Surrogate-model predictions

Task: estimate the surrogate r²SCAN result for interstitial vanadium diffusion in yttrium(III) oxide (Y2O3) (Ia-3) (bixbyite, charge state +1).
Answer: migration barrier 1.88 eV

Q: What does surrogate HSE06 give for Ta_i migration in yttrium trifluoride (YF3) (Pnma) (orthorhombic, charge state +3)?
A: The migration barrier is 2.1 eV.

Q: What does ML-r²SCAN give for Pt_i migration in gallium(III) antimonide (GaSb) (charge state +2)?
A: The migration barrier is 0.77 eV.

Task: estimate the ML-estimated r²SCAN result for Co migration by the interstitial mechanism in SiC (P63mc) (4H, charge +2).
Answer: migration barrier 2.11 eV

Q: What does ML-predicted r²SCAN give for Hf_i migration in yttrium oxide fluoride (YOF) (R-3m) (rhombohedral, charge state +2)?
A: The migration barrier is 1.87 eV.

Task: estimate the estimated r²SCAN result for N migration by the interstitial mechanism in Co (P63/mmc) (hcp).
Answer: migration barrier 1.23 eV

Q: What does ML-HSE06 give for P_i migration in hafnium dioxide (HfO2) (P21/c) (monoclinic, charge state +1)?
A: The migration barrier is 2.31 eV.

Q: What does surrogate HSE06 give for Sn_i migration in zirconium oxide (ZrO2) (P21/c) (monoclinic, charge state +2)?
A: The migration barrier is 2.42 eV.

Task: estimate the ML-predicted r²SCAN result for O_i migration in molybdenum(IV) sulfide (MoS2) (P63/mmc) (bulk 2H, charge state -2).
Answer: migration barrier 1.41 eV

Task: estimate the ML-r²SCAN result for Mn_i migration in magnesia (MgO) (charge state +3).
Answer: migration barrier 0.96 eV

Q: What does ML-estimated r²SCAN give for Ga migration by the interstitial mechanism in WS2 (P63/mmc) (bulk 2H, charge +3)?
A: The migration barrier is 1.06 eV.

Task: estimate the ML-predicted r²SCAN result for the tellurium–vacancy pair moving on the oxygen sublattice in hafnium orthosilicate (HfSiO4) (I41/amd) (zircon-type, charge state 0).
Answer: migration barrier 4.33 eV

Q: What does ML-r²SCAN give for Hf_i migration in gallium(III) arsenide (GaAs) (charge state +3)?
A: The migration barrier is 1.76 eV.

Q: What does ML-estimated r²SCAN give for Sb migration by the interstitial mechanism in Al2O3 (R-3c) (corundum, charge +3)?
A: The migration barrier is 3.03 eV.

Q: What does ML-predicted r²SCAN give for Fe_i migration in hafnium zirconate (HfZrO4) (Pc) (ordered ferroelectric, charge state 0)?
A: The migration barrier is 1.59 eV.

Task: estimate the estimated r²SCAN result for Cu migration by the vacancy mechanism in Si (Fd-3m) (diamond-cubic, on Si's site, paired with a vacancy of Si, charge -2).
Answer: migration barrier 1.24 eV